{"compound": "La3SnIn3", "space_group": "C2/m", "method": "ML-DFT-r2SCAN", "ωp [eV]": 1.8}
{"compound": "Ta3Mo26W3", "space_group": "P63/mmc", "method": "ML-DFT-r2SCAN", "ωp [eV]": 5.8}
{"compound": "Cr2TaNi", "space_group": "Pmmn", "method": "ML-DFT-r2SCAN", "ωp [eV]": 2.7}
{"compound": "W5N2", "space_group": "C2/c", "method": "ML-DFT-r2SCAN", "ωp [eV]": 3.4}
{"compound": "Ta2V2Sn2C3", "space_group": "I4/mcm", "method": "ML-DFT-r2SCAN", "ωp [eV]": 3.8}
{"compound": "YPd2Zn4", "space_group": "P4_2/mnm", "method": "ML-DFT-r2SCAN", "ωp [eV]": 5.2}
{"compound": "La6Fe2Au", "space_group": "Immm", "method": "ML-DFT-r2SCAN", "ωp [eV]": 1.8}
{"compound": "La2CuGe3", "space_group": "P-6m2", "method": "ML-DFT-r2SCAN", "ωp [eV]": 3.2}